Estimates, from a fitted model

Columns: ML-estimated atomic volume [Å³]; ML-estimated thermal conductivity [W/(cm K)]; ML-estimated formation enthalpy [eV per atom]; ML-estimated melting point [K]; ML-estimated Debye temperature [K]
Al0.8In0.2F3 (R-3c) = 11.58 0.064 -3.71 1201 510
SrSi2SnH2O8 = 11.81 0.0192 -2.52 1411 450
La3Sn3Br2 = 30.4 0.069 -1.37 1411 200
FeGe0.98Si0.02 = 12.96 0.0276 -0.12 1211 400
Sr2Re6S11 (R-3c) = 20.1 0.0235 -0.91 1479 230
FO5SSrV = 12.82 0.0165 -2.57 1196 410
LiSnRh = 16.12 0.261 -0.55 1255 280
PCoBi = 17.44 0.059 -0.21 1176 340
Cs3Al4P2O8F9 (P2_1/m) = 14.50 0.0148 -3.27 1189 380
Ba17Ho16Ni8Pt4O57 = 14.33 0.0173 -2.90 2074 350
SmTl3B = 22.9 0.157 -0.19 1047 150
Ba5Sb4 (Pnma) = 40.2 0.0074 -1.19 1595 160
C6H1.8O0.2BBrCl2 (C2/c) = 15.93 0.0297 -0.16 539 200
Cr2In3Br9Cl6 = 28.8 0.0081 -1.15 633 160
Na2AlGe3HO9 = 12.90 0.0266 -2.16 1169 420
Li2Fe0.3CuNi0.7C6N6 = 15.74 0.0294 0.02 730 300
H3AgSeB3S3N2 = 15.79 0.0172 -0.49 678 230
YbIn2IO4 = 16.56 0.0348 -2.26 1821 280
Tb3Be0.1Ga0.1In1.5S7 = 22.1 0.0118 -1.76 1515 280
Fe2Se2O7F2 = 13.00 0.0284 -1.41 934 370
Si5H8Br4 = 19.14 0.0287 -0.26 325 180
Ba4Cr2FeS6F4 = 20.5 0.0155 -2.42 1510 280
Dy4InNi0.8Fe1.2Ge4 = 20.0 0.0174 -0.74 1574 290
Sc2Ni12Al7 = 12.88 0.220 -0.58 1574 460